Estimates, from a fitted model

For each compound: ML-estimated refractive index; ML-estimated formation enthalpy [eV/atom]; ML-estimated bulk modulus [GPa]; ML-estimated shear modulus [GPa]
Cd1 F3 Li1 1.5 -2.69 69 29.7
Cd1 Cl4 Cu2 1.9 -0.99 24.7 8.7
Gd0.74Sm0.26ScO3 2.1 -3.89 175 90
Cu2 H4 Hg1 2.4 0.14 45.7 19.6
Ba1 C3 O9 Zr1 1.7 -2.37 56 26.4
H2 O2 Sr1 1.6 -2.01 31.8 19.6
B2 O6 Sc1 Sm1 1.8 -3.39 150 68
Ba2SrGe2O7 1.8 -2.76 76 35.9